Estimated by a model fitted to DFT

Task: estimate the ML-predicted r²SCAN+rVV10 result for a film of hexagonal YCu₅(11-21) on cubic NaI(110) (remark: this method failed a lab check: work of separation).
Answer: work of separation 0.6 J m⁻²

Task: estimate the ML-predicted r²SCAN+rVV10 result for R-3c InF3(10-14) on I-42d CuGaS2(110).
Answer: work of separation 1 J m⁻²

Task: estimate the ML-predicted r²SCAN+rVV10 result for a film of trigonal TiSe₂(0001) on hexagonal AlN(0001)A (remark: this method failed a lab check: work of separation).
Answer: work of separation 1.1 J m⁻²

Q: What does ML-predicted r²SCAN+rVV10 give for a film of hexagonal NbSe₂(0001) on cubic YIr₂(111)?
A: The work of separation is 2.4 J m⁻².

Task: estimate the ML-predicted r²SCAN+rVV10 result for a film of cubic BaS(100) on rhombohedral B₆P(10-11).
Answer: work of separation 1 J m⁻²

Q: What does ML-predicted r²SCAN+rVV10 give for Ga-ended Ti₂GaC(0001) covered by Ir(111) (remark: this method has passed no lab check, and failed one on pairs that react)?
A: The work of separation is 4.4 J m⁻².

Q: What does ML-predicted r²SCAN+rVV10 give for a film of rhombohedral Y₂C(0001) on cubic YRh₂(100)?
A: The work of separation is 2.8 J m⁻².

Task: estimate the ML-predicted r²SCAN+rVV10 result for a film of orthorhombic Cu₃Al(001) on cubic Co₂FeSi(110).
Answer: work of separation 3.3 J m⁻²

Task: estimate the ML-predicted r²SCAN+rVV10 result for a film of orthorhombic CuSe₂(001) on tetragonal Hf₃Si₂(111).
Answer: work of separation 3.8 J m⁻²

Q: What does ML-predicted r²SCAN+rVV10 give for a film of cubic TbHg(100) on rhombohedral LaCuO₃(11-20)?
A: The work of separation is 5.6 J m⁻².

Q: What does ML-predicted r²SCAN+rVV10 give for Ti₂N(101) covered by Pt₃Sn(111) (remark: this method has passed no lab check, and failed one on pairs that react)?
A: The work of separation is 3.7 J m⁻².

Q: What does ML-predicted r²SCAN+rVV10 give for a film of hexagonal RhTe(10-10) on tetragonal WSi₂(001)?
A: The work of separation is 1.8 J m⁻².

Q: What does ML-predicted r²SCAN+rVV10 give for a film of hexagonal Ti₃Se₄(11-20) on cubic PaN(100)?
A: The work of separation is 1.3 J m⁻².

Task: estimate the ML-predicted r²SCAN+rVV10 result for a film of orthorhombic Cu₂CdGeS₄(010) on orthorhombic Cu₂HgSiS₄(010).
Answer: work of separation 0.8 J m⁻²

Task: estimate the ML-predicted r²SCAN+rVV10 result for a film of cubic CuI(100) on tetragonal NdOBr(001).
Answer: work of separation 0.2 J m⁻²

Q: What does ML-predicted r²SCAN+rVV10 give for a film of hexagonal CrSi₂(10-10) on tetragonal AgGaTe₂(110)?
A: The work of separation is 1.7 J m⁻².

Q: What does ML-predicted r²SCAN+rVV10 give for a film of cubic NiSi₂(111) on cubic CdF₂(111) (remark: this method failed a lab check: work of separation)?
A: The work of separation is 0.8 J m⁻².

Q: What does ML-predicted r²SCAN+rVV10 give for Pbam Y4C5(010) on P63/mmc Sr(10-10)?
A: The work of separation is 1.7 J m⁻².

Task: estimate the ML-predicted r²SCAN+rVV10 result for MgGa₂O₄(001) covered by Zr(0001) (remark: this method failed a lab check: a work of adhesion's change between two substrates).
Answer: work of separation 2.4 J m⁻²

Q: What does ML-predicted r²SCAN+rVV10 give for corundum-type Al₂O₃(0001) covered by AgMg(110) (remark: this method failed a lab check: a work of adhesion's change between two substrates)?
A: The work of separation is 1.1 J m⁻².

Task: estimate the ML-predicted r²SCAN+rVV10 result for a film of cubic TbMg(100) on cubic DyH₂(111).
Answer: work of separation 1.5 J m⁻²

Q: What does ML-predicted r²SCAN+rVV10 give for a film of rhombohedral KLaS₂(10-14) on tetragonal Cs₂HgO₂(001)?
A: The work of separation is 0.5 J m⁻².

Q: What does ML-predicted r²SCAN+rVV10 give for a film of cubic LaMg(100) on tetragonal Th₂N₂Te(102) (remark: this method failed a lab check: work of separation)?
A: The work of separation is 1.4 J m⁻².

Q: What does ML-predicted r²SCAN+rVV10 give for a film of cubic ScPt(110) on cubic YB₁₂(111)?
A: The work of separation is 3.9 J m⁻².

Q: What does ML-predicted r²SCAN+rVV10 give for a film of cubic LuS(100) on orthorhombic BiGaO₃(001) (remark: this method failed a lab check: work of separation)?
A: The work of separation is 1.4 J m⁻².

Q: What does ML-predicted r²SCAN+rVV10 give for a film of cubic Ba₃SnO(111) on rhombohedral Bi(0001)?
A: The work of separation is 1 J m⁻².

Task: estimate the ML-predicted r²SCAN+rVV10 result for Pm-3m BaMoO3(110) on F-43m BN(110) (remark: this method failed a lab check: work of separation).
Answer: work of separation 1.5 J m⁻²

Task: estimate the ML-predicted r²SCAN+rVV10 result for a film of cubic Ti₂C(100) on cubic CsAu(100) (remark: this method failed a lab check: work of separation).
Answer: work of separation 1.6 J m⁻²

Task: estimate the ML-predicted r²SCAN+rVV10 result for a film of hexagonal BaAg₅(10-10) on hexagonal Ni₃N(10-11).
Answer: work of separation 2.8 J m⁻²

Task: estimate the ML-predicted r²SCAN+rVV10 result for a film of hexagonal TaGe₂(10-11) on hexagonal LaGa₂(0001).
Answer: work of separation 2.8 J m⁻²

Task: estimate the ML-predicted r²SCAN+rVV10 result for tetragonal zirconia-type ZrO₂(001) covered by La(111) (remark: this method failed a lab check: a work of adhesion's change between two substrates).
Answer: work of separation 1.8 J m⁻²

Q: What does ML-predicted r²SCAN+rVV10 give for Sr₂TiO₄(001) covered by Ca(111) (remark: this method failed a lab check: a work of adhesion's change between two substrates)?
A: The work of separation is 0.9 J m⁻².